Learned estimates of DFT results for materials that may not exist (not calculations).

Q: What does ML-r2SCAN give for monoclinic zirconium cobalt iridium germanide (Zr₂CoIr₃Ge₄) [Cm, monoclinic]?
A: The Poisson's ratio ν is 0.361.